ML-r2SCAN and r2SCAN+rVV10 predicts that Zn3Cd5Se5S2O (P-1, triclinic) has a static k value of 10.3.
ML-r2SCANh predicts that Hf3CO4 (Pnma, orthorhombic) has a static k value of 27.9.
ML-r2SCAN gives Ag3RhI3N3O12 (P-1, triclinic) a static k value of 10.0.
ML-r2SCAN predicts that Sc11N3O24 (P1, triclinic) has a static k value of 15.2.